ML-RPBE gives Hf18Sb3Te2Mo8Au(20-21) surface in P6_3/mmc, No. 194 an adsorption energy of atomic oxygen at the GGA-RPBE level of -3.07 eV.
an ML model of the study of adsorption in HSE06 (starting from r²SCAN's structures) predicts that Hf8N5(2 1 0) surface in P-4m2, No. 115 has a HSE06 ΔE_ads(H) of -1.08 eV.
ML-r2SCAN gives YTiTaO6(0 1 0) surface in P2_1/c, No. 14 a r²SCAN adsorption energy of O of 2.75 eV.
ML-r2SCAN gives the (110) surface of Y4Zn3In in Im-3m a r²SCAN adsorption energy of H of -0.95 eV.
ML-RPBE predicts that MoRu6Pd5(0 0 1) surface in Immm, No. 71 has an adsorption energy of atomic hydrogen at the GGA-RPBE level of -0.27 eV.
ML-RPBE gives Ti13Co8As9(10-11) surface in R3m, No. 160 an adsorption energy of atomic hydrogen at the GGA-RPBE level of -0.97 eV.
ML-RPBE predicts that PbCdTe2(01-15) surface in R-3m, No. 166 has an adsorption energy of atomic oxygen at the GGA-RPBE level of 1.65 eV.
ML-r2SCAN predicts that Ba2ScWO6(1 1 0) surface in Fm-3m, No. 225 has a CO adsorption energy (r2SCAN) of -1.37 eV.
ML-RPBE predicts that the (010) surface of V3CrCoB4 in Cm has an adsorption energy of atomic carbon at the GGA-RPBE level of 0.79 eV.
ML-RPBE predicts that Zr2Al2V4ZnSi3C2(10-11) surface in P-6m2, No. 187 has an adsorption energy of atomic hydrogen at the GGA-RPBE level of -0.69 eV.
an ML model of the study of adsorption in HSE06+D4 (starting from r²SCAN's structures) gives Y2PbInGe2(0001) surface in P6_3/mcm, No. 193 a HSE06-D4 E_ad of O of -0.18 eV.
an ML model of the study of adsorption in HSE06+D4 (starting from r²SCAN's structures) gives WMn2(11-22) surface in P6_3/mmc, No. 194 a HSE06-D4 adsorption energy of OH of -1.63 eV.
an ML model of the study of adsorption in HSE06 (starting from r²SCAN's structures) predicts that HfNiSi(0 0 1) surface in Pnma, No. 62 has a HSE06 ΔE_ads(C) of 1.54 eV.
ML-r2SCAN predicts that Ir(1 1 1) surface in Fm-3m, No. 225 has a r²SCAN adsorption energy of H of -0.53 eV.
ML-RPBE predicts that Sc4Nb3MoC6(1110) surface in I-4m2, No. 119 has a N2 adsorption energy (RPBE) of -2.43 eV.
ML-RPBE predicts that HfCu4Ag(2 1 0) surface in F-43m, No. 216 has an adsorption energy of atomic oxygen at the GGA-RPBE level of -1.69 eV.